| compound | symmetry | system | method | remark | result |
|---|---|---|---|---|---|
| Li3LuO8V2 | P21/m, No. 11 | - | ML-r²SCAN | - | electron effective mass 6 mₑ |
| stack of two FeBr2 monolayers | - | - | ML-r2SCAN+rVV10 | this method failed a lab check | interfacial work of separation 0.21 J m-2 |
| GaOs–a-SiO2 interface | - | - | ML-r²SCAN | a learned potential made the glass; this method failed a lab check | eWF 4.2 eV |
| Au3Ti–a-Al2O3 interface, with 4.5 interfacial O atoms per nm² | - | - | ML-r²SCAN | a learned potential made the glass | ideal work of separation with unrelaxed surfaces 2.9 J m-2 |
| C9GeSi8 | P63cm, No. 185 | B-on-C substitution (BC), in the growth limit that most favours this defect | ML-r2SCAN with HSE06 band edges | further charges may be stable | formation energy (EF = Eg/2) 1.5 eV |
| Bi2SrTa6Y3Zn | Pmm2, No. 25 | - | ML-r2SCAN+rVV10 | - | unscreened plasma frequency 2.8 eV |
| CdNi4O5(150) surface | Cmc21, No. 36 | - | ML-RPBE | - | Ead of H using RPBE -0.4 eV |
| Cd4Te3Se | Pmm2 | - | ML-HSE06 with spin-orbit coupling where it matters, over all directions | - | electron effective mass 0.11 mₑ |
| junction between β-Al0.5In0.25Ga1.25O3 and β-Al1.25Ga0.75O3 (substrate: β-AlIn0.25Ga0.75O3(001)) | - | - | an ML model of a dielectric-dependent hybrid + spin-orbit coupling | this method failed a lab check | valence band lineup (β-Al0.5In0.25Ga1.25O3 measured from β-Al1.25Ga0.75O3) 0.3 eV |
| MnNa2Se6V2 | C2/m, No. 12 | - | ML-r²SCAN | - | formation energy from the elements -1.0 eV per atom |
| CaPtSn(10-11) surface | P-6m2, No. 187 | - | ML-r²SCAN | - | surface energy 0.9 J m-2 |
| CuTaN2 | R-3m | - | ML-HSE06, on the structure from r2SCAN | - | high-frequency dielectric constant (HSE06) 11 |
| junction between Zn0.125Mg0.875S and ZnTe (substrate: GaAs(001)) | - | - | ML-HSE06 + spin-orbit coupling | this method failed a lab check | conduction band lineup (ZnTe measured from Zn0.125Mg0.875S) 0.2 eV |
| W26S53 | Cm | - | ML-r2SCANh | - | ε∞ 10 |
| amorphous boron-nitrogen-hydrogen (34 at.% B, 14 at.% N and 52 at.% H, 2.353 g/cc) | - | - | ML-r2SCAN+rVV10 | a learned potential made the glass | energy of formation ΔEf -0.1 eV per atom |
| GeTa3(100) surface | P42/n, No. 86 | - | ML-RPBE | - | adsorption energy of OOH calculated with the RPBE functional 1.8 eV |
| Cr3O16Ti2W | P21/m, No. 11 | - | ML-r2SCAN+rVV10 | - | electron effective mass 1.8 mₑ |
| crystalline Pt3Hf on amorphous HfO2 | - | - | ML-r²SCAN | a learned potential made the glass; this method failed a lab check | eWF 4.5 eV |
| Ca2Ta2Ti8BN4 | P3m1 | (01-14) surface | ML-r²SCAN | - | work function φ 3.4 eV |
| Nb3Te(110) on top of La2Hf2O7(110) | - | - | ML-r2SCAN+rVV10 with HSE06 band edges | this method failed a lab check | n-type SBH 1.7 eV |
| HfTe3(10-1) on top of Ca3WO6(010) | - | - | ML-r2SCAN+rVV10 with HSE06 band edges | this method failed a lab check | n-type SBH 0.8 eV |
| La3Al on amorphous Al2O3 | - | - | ML-r²SCAN | a learned potential made the glass | ideal work of separation with unrelaxed surfaces 3.0 J m-2 |
| Y6PtTe5 | C2/m | - | ML-r²SCAN | - | formation energy from the elements -1.6 eV per atom |
| Ag3La8Mg2Sr7 | I4/mmm, No. 139 | - | ML-HSE | - | predicted band gap Eg 0.0 eV |